# Neural-network predictions (not simulated directly)

rhombohedral Cd3Al4O9 (#146) was studied in ML-DFT (r2SCAN), where its energy separation ΔE to the next valence band equals 0.009 eV.
trigonal Ba3Mg2In6PtO8 (#157) was studied in ML-DFT (r2SCAN), where its Young's modulus equals 100 GPa.
trigonal V4CAs2N (#164) was studied in ML-DFT (r2SCAN), where its imaginary part of the dielectric constant due to interband transitions at 0.75 eV equals 49.8.
Within ML-r2SCAN+U, trigonal NaCuMn2F8 (#164) is found to have a degree of spin polarization of the current of 100 %.